* Mg5SiSb2 (space group R-3m): ML-r2SCAN+rVV10 estimated band gap 0.58 eV
* junction between CdSe and AlSb, (001) orientation, at the in-plane lattice constant of MgS₀.₁₂₅Te₀.₈₇₅: ML-HSE06 with spin–orbit coupling (remark: this method failed a lab check) hole barrier from the first layer into the second -1.05 eV